At the ML-HSE06 hybrid DFT level, TiY2O5 (Pnma) shows a static dielectric constant of 14.9.
According to ML-r2SCAN+rVV10, Ag2InAl4Te11 (I4mm) has a plasma frequency of 2.02 eV.
At the ML-r2SCAN with hybrid band edges level, the amorphous Hf0.9Mg0.1O1.9–silicon interface (remark: a learned potential made the glass; this method failed a lab check) shows an electron barrier of 1.58 eV.
At the ML-r2SCAN+rVV10, with HSE06's ε∞ level, CaSr2S3 (P-3m1) shows a static dielectric constant of 10.5.
At the ML-r2SCAN meta-GGA level, ZnNb2Ca3N2O6 (P-1) shows an electron effective mass of 1.23 m_e.
At the ML-HSE06 + spin-orbit coupling level, the interface of In0.0625Al0.9375As0.0625P0.9375 with germanium, (001) orientation, at the in-plane lattice constant of In0.25Ga0.75As (remark: this method failed a lab check) shows an electron barrier from the first layer into the second of 0.16 eV.
According to ML-r2SCAN+U, Fe2Cu4O5 (C2) has a hole mass of 5.3 m_e.
At the ML-r2SCAN+rVV10 level, NbAgKCsS4 (I-4) shows an electron effective mass of 1.61 m_e.
At the ML-r2SCAN meta-GGA level, W3Mo4V56Ti (Cmmm) shows a bulk modulus of 178 GPa.
According to ML-r2SCAN with HSE06's shift, amorphous Si0.93Lu0.07O1.43N0.36 (remark: a learned potential made the glass; this method failed a lab check) has an estimated Tauc gap of 5.58 eV.
At the ML-r2SCAN meta-GGA level, the (001) surface of ScZrCu (C2/m) shows a work function of 3.46 eV.
According to ML-HSE06 hybrid DFT, Al2MgSiO6 (Cmcm) has an estimated band gap of 6.49 eV.
At the ML-r2SCAN+U+rVV10 level, hexagonal CdCsBr3 shows a hole mass of 1.88 m_e.
At the ML-r2SCAN meta-GGA level, amorphous TiO2-doped SiO2 (19 mol% TiO2) (remark: a learned potential made the glass) shows an estimated gap with tail states of 3.82 eV.
At the ML-r2SCAN+rVV10 level, amorphous La44Sn33Cr23 oxynitride with 42% N (remark: a learned potential made the glass) shows a density of 6.06 g/cm³.
According to an ML model of the study of a defect (r2SCAN, against HSE06's band edges), interstitial H in BiBO3 (Imma) (remark: further charges may be stable) has a defect's formation energy in mid-gap, under the growth that favours it of 0.52 eV.
According to ML-r2SCAN+rVV10, ordered Rb0.5K0.5I (R-3m) has a hole mass of 2.45 m_e.
At the ML-r2SCAN+D3 level, amorphous S58As34Sb8 (remark: a learned potential made the glass) shows an estimated gap without tail states of 2.00 eV.
According to ML-r2SCAN+rVV10, the (0 0 1) Al2Ba2Se5 surface (Pbca) (from the bulk band edges) has an ionization potential of 5.27 eV.
At the ML-r2SCAN+rVV10 level, amorphous Al2O3-ZrO2-La2O3 (molar ratio 35.7:60.1:4.2) (remark: a learned potential made the glass) shows a density of 4.54 g/cm³.
At the ML-r2SCAN meta-GGA level, Co2La8Sr (C2/m) shows a plasma frequency of 1.91 eV.
At the ML-r2SCAN+rVV10 with HSE06 band edges level, Fd-3m HfMo2(111) on P212121 BeO2H2(001), fit 3 (remark: this method failed a lab check) shows an electron barrier of 2.20 eV.
According to ML-r2SCAN meta-GGA, Be2Al8SiO16 (R3m) has a shear modulus of 130 GPa.
At the ML-HSE06 hybrid DFT level, InLuNaF7 (P1) shows an electronic permittivity of 2.12.